Task: estimate the ML-r²SCAN with HSE06 band edges result for the MgY–N-terminated diamond (110) interface (remark: this method failed a lab check).
Answer: electron barrier height 2.64 eV

Q: What does ML-r²SCAN with HSE06 band edges give for Yb3Ge5 on 6H-SiC(0001) (remark: this method failed a lab check)?
A: The electron barrier height is 0.97 eV.

Q: What does ML-r²SCAN with HSE06 band edges give for the Ni2In–3C-SiC (001) interface (remark: this method failed a lab check)?
A: The electron barrier height is 0.70 eV.

Q: What does ML-r²SCAN with HSE06 band edges give for the Nb3Ir–Si (111) interface (remark: this method failed a lab check)?
A: The electron barrier height is 0.43 eV.

Task: estimate the ML-r²SCAN with HSE06 band edges result for the ZrGa–InP (110) interface (remark: this method failed a lab check).
Answer: electron barrier height 0.25 eV

Task: estimate the ML-r²SCAN with HSE06 band edges result for the ScPd–diamond (001) interface (remark: this method failed a lab check).
Answer: electron barrier height 4.31 eV

Task: estimate the ML-r²SCAN with HSE06 band edges result for the Gd3Si5–GaN (10-10) interface (remark: this method failed a lab check; 4f levels left out).
Answer: electron barrier height 0.74 eV

Q: What does ML-r²SCAN with HSE06 band edges give for the HfGa3–ZnO (0001) interface (remark: this method failed a lab check)?
A: The electron barrier height is -0.92 eV.

Q: What does ML-r²SCAN with HSE06 band edges give for the Ti3Cu4–GaN (10-10) interface (remark: this method failed a lab check)?
A: The electron barrier height is 0.59 eV.

Q: What does ML-r²SCAN with HSE06 band edges give for the TiGa3–GaSb (110) interface (remark: this method failed a lab check)?
A: The electron barrier height is 0.38 eV.

Task: estimate the ML-r²SCAN with HSE06 band edges result for the Pt2Ga3–InGaP2 (110) interface (remark: this method failed a lab check).
Answer: electron barrier height 0.95 eV

Task: estimate the ML-r²SCAN with HSE06 band edges result for LaSe on N-terminated diamond(110) (remark: this method failed a lab check).
Answer: electron barrier height 2.27 eV